| Compound | Functional | Remark | Threshold shift [V] |
|---|---|---|---|
| amorphous SiO2/HfO2 with an oxide layer of Ra | ML-r2SCAN | a learned potential made the glass; this method failed a lab check; the HfO2 is largely crystalline | -1.12 |
| amorphous SiO2/HfO2 with an oxide layer of 75% In and 25% Sm | ML-r2SCAN | a learned potential made the glass; this method failed a lab check; the HfO2 is largely crystalline | -0.24 |
| (Sr,La)O_x-inserted amorphous SiO2/HfO2 (inserted cations: 50% Sr, 50% La) | ML-r2SCAN | a learned potential made the glass; this method failed a lab check; the HfO2 is largely crystalline | -0.95 |
| (Te,Al)O_x-inserted amorphous SiO2/HfO2 (inserted cations: 75% Te, 25% Al) | ML-r2SCAN | a learned potential made the glass; this method failed a lab check; the HfO2 is largely crystalline | -0.66 |